# Learned estimates of DFT results for known or invented materials

ML-r²SCAN+rVV10 predicts that amorphous S51Nb35Hf14 oxide (remark: a learned potential made the glass) has a density of 4.01 g/cm³. ML-HSE gives the P_S defect in Ge₂P₂S [Cmc2₁] (remark: further charges may be stable) a transition level above valence band (+1/0) of 0.23 eV. ML-r²SCAN gives Fe2IrPt [I4/mmm] a plasma frequency of 4.60 eV. ML-r²SCAN predicts that La-doped Ta at 600 K has a free energy of segregation to grain boundaries of -1.35 eV. ML-r²SCAN with HSE06 band edges predicts that the V_H defect in Ca(BrO₃)₂·H₂O [P2₁/c] (remark: further charges may be stable) has a transition level above valence band (+1/0) of 1.28 eV. ML-HSE predicts that a (101) slab of Ge₅SiSn [Cc] (from the bulk band edges) has an ionization energy of 4.79 eV. ML-r²SCAN+rVV10 with HSE06 band edges gives the Asᵢ defect in As₂InK₂Li [Cmce] (under the most favorable growth conditions for the defect) (remark: further charges may be stable) a formation energy with Fermi level in mid gap of 1.90 eV. ML-r²SCAN+rVV10 gives Ba₃H₅O₉PSi₂ [P2₁] a hole mass of 7.3 m_e. ML-r²SCAN with HSE06 band edges gives the Yb/GaN(101̄0) metal-semiconductor junction (remark: this method failed a lab check) an electron barrier of 0.97 eV. ML-r²SCAN gives Y2Pt6Ge [P-31m] a predicted band gap of 0.00 eV. an ML model of a dielectric-dependent hybrid+SOC predicts that the SrZrO₃/LaSc₀.₇₅In₀.₂₅O₃ heterojunction grown on BaZr₀.₅Sn₀.₅O₃(001) (remark: this method failed a lab check) has an electron barrier from the first layer into the second of 0.81 eV. ML-r²SCAN gives Lu₂MgO₄ [Fd3̄m] a bulk modulus of 143 GPa. ML-r²SCAN gives the (211) surface of Pd4Ge [Im-3m] a work function of 4.74 eV. ML-r²SCAN+rVV10 gives an YPd₃(110)/Mg(101̄1) stack (remark: this method failed a lab check) a work of separation of 3.14 J/m². ML-r²SCAN predicts that Li₁₁N₂P₇Ti [C2] (at 300 kelvin) has an isotopically pure lattice thermal conductivity of 2.06 W/(m K). an ML model of the study of a defect (r²SCAN, against HSE06's band edges) predicts that the C_Si defect in pyrite-type N₂Si (remark: further charges may be stable) has a defect's formation energy in mid-gap, under the growth that favours it of 3.40 eV. ML-r²SCAN predicts that As₂Ni₂PTi₃Zr₇ [Pnma] has a plasma frequency of 1.78 eV. ML-r²SCAN+rVV10 gives ZnInWO$_{x}$ glass (Zn:In:W = 49:34:17) (remark: a learned potential made the glass) a formation energy of -1.82 eV/atom. ML-HSE gives Ge₄O₁₁Rb₂Si [P1] an electronic permittivity of 2.54. ML-r²SCAN+U predicts that a (101̄) slab of F₃OPZn [P2₁/m] has a surface energy of 0.15 J/m². ML-r²SCAN+U gives Bi₄GeHfO₁₂Zr [P2₁] a hole mass of 3.6 m_e. ML-HSE gives CeAuPb [P63mc] a predicted band gap of 0.00 eV. ML-r²SCAN gives Ni₁₄WZn [P4/mmm] a phonon-limited resistivity at 300 K of 24.3 μΩ cm. ML-r²SCAN+rVV10 with HSE06 band edges predicts that Mg(0001) in contact with corundum-structured Al₂O₃(011̄2) has an electron barrier of 3.18 eV.